| Crystal | Symmetry | Functional | Work function φ [eV] |
|---|---|---|---|
| tetragonal PbZnBaSb(110) | I4/mmm | ML-r2SCAN+rVV10 | 3.37 |